Surrogate-model predictions

Task: estimate the ML-estimated r2SCAN+rVV10 result for orthorhombic V$_{2}$MoO$_{8}$(010) on cubic GaAs(110).
Answer: work of separation W$_{sep}$ 0.96 J/m²

Q: What does ML-estimated r2SCAN+rVV10 give for α-Ti$_{3}$AlC$_{2}$(0001) on cuprite Cu$_{2}$O(111) (remark: this method failed a lab check: work of separation)?
A: The work of separation W$_{sep}$ is 4.41 J/m².

Task: estimate the ML-estimated r2SCAN+rVV10 result for fcc Al(111) on orthorhombic Y$_{3}$TaO$_{7}$(110) (remark: this method failed a lab check: work of separation).
Answer: work of separation W$_{sep}$ 1.31 J/m²

Q: What does ML-estimated r2SCAN+rVV10 give for fcc Rh(110) on rhombohedral MgAl$_{2}$Se$_{4}$(0001) (remark: this method failed a lab check: work of separation)?
A: The work of separation W$_{sep}$ is 1.08 J/m².

Q: What does ML-estimated r2SCAN+rVV10 give for rhombohedral CuFeO$_{2}$(01-12) on hexagonal LaSeF(10-10)?
A: The work of separation W$_{sep}$ is 0.77 J/m².

Q: What does ML-estimated r2SCAN+rVV10 give for orthorhombic GaO$_{2}$H(100) on rhombohedral NaLuS$_{2}$(10-14)?
A: The work of separation W$_{sep}$ is 0.43 J/m².

Task: estimate the ML-estimated r2SCAN+rVV10 result for I-42d CuGaS2(101) on Pm-3m BaSnO3(110).
Answer: work of separation W$_{sep}$ 1.36 J/m²

Q: What does ML-estimated r2SCAN+rVV10 give for P4/nmm PrOBr(001) on P63/mmc CaIn2P2(0001)?
A: The work of separation W$_{sep}$ is 0.46 J/m².

Q: What does ML-estimated r2SCAN+rVV10 give for tetragonal FePd(101) on C49 ZrSi$_{2}$(001)?
A: The work of separation W$_{sep}$ is 3.12 J/m².

Task: estimate the ML-estimated r2SCAN+rVV10 result for P-4m2 InGaSb2(112) [zincblende (110)] on F-43m GaSb(110).
Answer: work of separation W$_{sep}$ 1.28 J/m²

Task: estimate the ML-estimated r2SCAN+rVV10 result for fcc Rh(100) on rhombohedral Y$_{2}$C(0001).
Answer: work of separation W$_{sep}$ 4.17 J/m²

Q: What does ML-estimated r2SCAN+rVV10 give for C15 YRh$_{2}$(110) on fcc Pb(111)?
A: The work of separation W$_{sep}$ is 2.44 J/m².